# Estimates from a network trained on simulations

Compound; Space group; Case; Functional; Remark; Result
amorphous La67N20Sr13 oxide; -; -; ML-r²SCAN with HSE06's shift; "a learned potential made the glass; this method failed a lab check"; predicted optical band gap (Tauc) 3.88 eV
Be5Sb2Te4; I4_1/amd, tetragonal; bromine interstitial (Br_i); an ML model of the study of a defect (r²SCAN+rVV10, against HSE06's band edges); further charges may be stable; E_form (mid-gap Fermi level, growth conditions favoring the defect) 3.25 eV
CuMgNi2O4; I4/mmm, tetragonal; -; ML-r2SCAN meta-GGA; without LO-TO splitting; highest optical phonon frequency at Γ 551 1/cm
KFe3NiCl9; Pmc2_1, orthorhombic; -; ML-r²SCAN+U+rVV10; -; effective mass (holes) 18.3 m₀
Fe3SbAsO8; P-1, triclinic; -; ML-r²SCAN+U; -; G-modulus 55 GPa
rubidium bromide; Fm-3m, cubic; -; ML-r²SCAN+rVV10; -; effective mass (holes) 2.92 m₀
Pt2TlSe3 in bilayer form; -; -; ML-r²SCAN+rVV10; this method failed a lab check; interfacial work of separation 0.478 J/m^2
CoRh2As; Cm; -; ML-r2SCAN meta-GGA; -; ρ(300 K) 37.8 uOhm cm
film of rhombohedral CaPtF6 (01-12) on rhombohedral MoS2 (0001); -; -; ML-r²SCAN+rVV10; this method failed a lab check; separation work 0.22 J/m^2
KCoO2; Fd-3m; -; ML-GW (G0W0 from r²SCAN); -; predicted bandgap energy 2.30 eV
BiTcCrO6; P-31c, trigonal; -; ML-r2SCAN meta-GGA; -; formation enthalpy -1.71 eV atom⁻¹
CdBi2O; Pmna, orthorhombic; -; ML-r2SCAN meta-GGA; -; G-modulus 10.0 GPa
anti-bixbyite trimagnesium dinitride; -; hydrogen interstitial (H_i); ML-r²SCAN with HSE06 band edges; further charges may be stable; donor level (+/0) above Ev 2.59 eV
Y4PBr6; Pbam, orthorhombic; -; ML-r²SCAN+rVV10; -; predicted bandgap energy 0.00 eV
Na2InPO; P4/mmm, tetragonal; (112) surface plane; ML-r2SCAN meta-GGA; -; surface energy 0.51 J/m^2
Mg2InCr3S8; R-3m, rhombohedral; -; ML-r2SCAN meta-GGA; without LO-TO splitting; highest optical phonon frequency at Γ 381 1/cm